Estimates, from a fitted model

Columns: ML-estimated enthalpy of formation [eV/atom]; ML-estimated highest Γ-point phonon frequency [cm⁻¹]; ML-estimated shear modulus [GPa]; ML-estimated Debye temperature Θ_D [K]
Rb7As4 | -0.52, 190, 7.6, 150
CeTi2S6 | -1.66, 390, 27.1, 303
Y3Ti6N11 | -1.74, 760, 133, 675
Na2P4S11 | -0.52, 620, 7.8, 210
Ca2Zn5Co2O10 | -1.96, 640, 62, 450
CsScF4 | -3.89, 530, 22.4, 291
Ho6Cu6ReHO19 | -2.42, 1100, 57, 385
Be2Ge | -0.09, 510, 96, 707